According to ML-r²SCAN with HSE06 band edges, a chlorine substitutional on oxygen in O6SnSrTe in P312, trigonal (remark: further charges may be stable) has a transition level ε(1+/0) measured down from the CBM of 0.89 eV.